ML estimates for real and hypothetical materials (not simulated directly)

Ga2ZnGe2O8 (4 0 1) surface (Cmce, #64) / ML-r²SCAN / ionization potential: 7.4 eV
W3Ti on top of a-Al2O3 / ML-r²SCAN (remark: a learned potential made the glass; this method failed a lab check) / effective work function: 3.9 eV
CeIrSi (cerium iridium silicide) (P213, #198) / ML-r²SCAN / shear modulus: 22 GPa
Sr3Al2P4 (strontium aluminum phosphide) (C2/c, #15), at 300 K / ML-r²SCAN / isotopically pure lattice thermal conductivity: 2.6 W/(m K)
SrGaAlTe4 (P4/nbm) / ML-HSE06 / electronic permittivity: 7.1
AlZr6N3 (aluminum zirconium nitride) (P21/m, #11) / ML-r²SCAN / bulk modulus: 151 GPa
CaNiO2 (Pmn21) / ML-r²SCAN (remark: without LO-TO splitting) / highest zone-center phonon: 554 cm-1
Ag2MoO6Te (P21/c, #14) / ML-r²SCAN / electron effective mass: 4 m_e
a-SiO2/(Zn,Ca)O_x/a-HfO2 (interlayer with Zn:Ca = 50:50 and 10.9×10¹⁴ cations cm⁻²) / ML-r²SCAN (remark: a learned potential made the glass; this method failed a lab check; the HfO2 is largely crystalline) / threshold shift: -0.66 V
non-crystalline (La2O3)0.571(Ta2O5)0.333(BaO)0.095 / ML-r²SCAN (remark: a learned potential made the glass) / static dielectric constant: 22
LaCeGa2O6 (Imm2), (110) surface, from the bulk band edges / ML-HSE06 / ionization potential: 5.0 eV
Zn(0001) on SnO2(100) (rutile structure) / ML-r2SCAN+rVV10 with HSE06 band edges / electron barrier: -0.6 eV
Al2Ta3Co5B8C2 (P63/mmc, #194) / ML-r²SCAN / estimated band gap: 0.0 eV
P-31c Ti6O(0001) on C2/m Al2O3(100) / ML-r2SCAN+rVV10 with HSE06 band edges (remark: this method failed a lab check) / electron barrier: 1.6 eV
Ga7AlRh8F48 (gallium aluminum rhodium fluoride) (R-3, #148) / ML-HSE06 / estimated band gap: 3.6 eV
Ti (P6/mmm), dilute Si solute / ML-r²SCAN / heat of solution from its element: -1.3 eV